# Neural-network predictions for possibly hypothetical materials

Compound; Space group; Method; Result
Ta3In5; Cmcm; ML-r²SCAN; Fermi-level density of states 0.44 per eV per atom
CuAu3; P-4m2; ML-r²SCAN; imaginary part of the dielectric constant at a wavelength of 633 nm 6